Estimates for ideal, clean interfaces

| formula | theory | remark | result |
|---|---|---|---|
| Zn(0001) on PdSi(011) (MnP structure) | ML-predicted r2SCAN+rVV10 | this method has passed no lab check, and failed one on pairs that react | work of interfacial separation per unit area 1.71 J m⁻² |
| Ni₃Ge(110) (Pm3̄m) on Ni₃S₂(011̄2) (R32) | ML-predicted r2SCAN+rVV10 | - | interface separation energy 3.36 J m⁻² |
| TaN(101̄0) (P6̄m2) on YSi(010) (Cmcm) | ML-predicted r2SCAN+rVV10 | - | interface separation energy 2.24 J m⁻² |
| InGaP₂(112) (P4̄m2) [zincblende (110)] on KDyS₂(101̄4) (R3̄m) | ML-predicted r2SCAN+rVV10 | - | interface separation energy 0.58 J m⁻² |
| Fm-3m Na2Te(110) on P2/c YTaO4(001) | ML-predicted r2SCAN+rVV10 | - | interface separation energy 0.68 J m⁻² |
| Rb₂TeCl₆(110) (Fm3̄m) on ZrO₂(100) (P4₂/nmc) | ML-predicted r2SCAN+rVV10 | - | interface separation energy 0.35 J m⁻² |
| V₂C(010) (Pbcn) on Ta(100) (Im3̄m) | ML-predicted r2SCAN+rVV10 | - | interface separation energy 4.76 J m⁻² |
| Re(0001) (P6₃/mmc) on Na₂PtO₂(011) (Immm) | ML-predicted r2SCAN+rVV10 | this method failed a lab check: work of separation | interface separation energy 0.76 J m⁻² |
| MgPdF₆(011̄2) (R3̄) on LaAlO₃(0001) (R3̄c) | ML-predicted r2SCAN+rVV10 | - | interface separation energy 0.99 J m⁻² |
| Gd₂BiO₂(103) (I4/mmm) on TaN(100) (Fm3̄m) | ML-predicted r2SCAN+rVV10 | - | interface separation energy 1.58 J m⁻² |
| WSi₂(001) (I4/mmm) on Pd(111) (Fm3̄m) | ML-predicted r2SCAN+rVV10 | - | interface separation energy 4.9 J m⁻² |
| I41/amd Mo2N(101) on P-62m TaN(11-20) | ML-predicted r2SCAN+rVV10 | - | interface separation energy 3.75 J m⁻² |
| Pm-3m CuAu3(111) on P-3m1 HfSe2(0001) | ML-predicted r2SCAN+rVV10 | this method failed a lab check: work of separation | interface separation energy 0.65 J m⁻² |
| KO(010) (Cmce) on NaTlO₂(101̄4) (R3̄m) | ML-predicted r2SCAN+rVV10 | - | interface separation energy 0.58 J m⁻² |
| Nb₃Pt(111) (Pm3̄n) on Th(111) (Fm3̄m) | ML-predicted r2SCAN+rVV10 | - | interface separation energy 3.52 J m⁻² |
| SiO₂(001) (P4₃2₁2) on TbN(100) (Fm3̄m) | ML-predicted r2SCAN+rVV10 | - | interface separation energy 2.03 J m⁻² |
| Cr(100) (Im3̄m) on SmRh(100) (Pm3̄m) | ML-predicted r2SCAN+rVV10 | - | interface separation energy 4 J m⁻² |
| ThP(100) (Fm3̄m) on RbPrSe₂(101̄1) (R3̄m) | ML-predicted r2SCAN+rVV10 | this method failed a lab check: work of separation | interface separation energy 0.5 J m⁻² |
| Th(111) (Fm3̄m) on Sr₂PdO₃(001) (Immm) | ML-predicted r2SCAN+rVV10 | this method failed a lab check: work of separation | interface separation energy 1.55 J m⁻² |
| FeCo(110) (Pm3̄m) on GaP(110) (F4̄3m) | ML-predicted r2SCAN+rVV10 | this method failed a lab check: work of separation | interface separation energy 2.56 J m⁻² |
| rutile-type GeO₂(110) covered by Hf(0001) | ML-predicted r2SCAN+rVV10 | this method failed a lab check: a work of adhesion's change between two substrates | work of interfacial separation per unit area 3.16 J m⁻² |
| Nb(110) (Im3̄m) on Ga₂Te₅(100) (I4/m) | ML-predicted r2SCAN+rVV10 | this method failed a lab check: work of separation | interface separation energy 2.28 J m⁻² |
| ZrN(100) (Fm3̄m) on ZrH₂(101) (I4/mmm) | ML-predicted r2SCAN+rVV10 | - | interface separation energy 1.62 J m⁻² |
| Pa(110) (I4/mmm) on MnGa(001) (P4/mmm) | ML-predicted r2SCAN+rVV10 | - | interface separation energy 3.76 J m⁻² |
| Nb₂B₃(010) (Cmcm) on Y₂GeO₅(201̄) (C2/c) | ML-predicted r2SCAN+rVV10 | this method failed a lab check: work of separation | interface separation energy 2.15 J m⁻² |
| Ti₂AlC(0001) (P6₃/mmc) on MoTe₂(001) (P2₁/m) | ML-predicted r2SCAN+rVV10 | - | interface separation energy 2.32 J m⁻² |
| NaErS₂(101̄1) (R3̄m) on CdSe(112̄0) (P6₃mc) | ML-predicted r2SCAN+rVV10 | - | interface separation energy 0.51 J m⁻² |
| AlP(110) (F4̄3m) on LiZnP(110) (F4̄3m) | ML-predicted r2SCAN+rVV10 | - | interface separation energy 1.84 J m⁻² |
| Rh(100) (Fm3̄m) on SrMoO₄(001) (I4₁/a) | ML-predicted r2SCAN+rVV10 | this method failed a lab check: work of separation | interface separation energy 1.19 J m⁻² |
| Ti₂N(110) (P4₂/mnm) on NaBr(110) (Fm3̄m) | ML-predicted r2SCAN+rVV10 | this method failed a lab check: work of separation | interface separation energy 0.72 J m⁻² |
| Hf₂Ge(101) (I4/mcm) on As₂Te₃(100) (C2/m) | ML-predicted r2SCAN+rVV10 | this method failed a lab check: work of separation | interface separation energy 1.95 J m⁻² |
| Pna21 BeSiN2(100) on R-3c RhF3(01-12) | ML-predicted r2SCAN+rVV10 | - | interface separation energy 1.98 J m⁻² |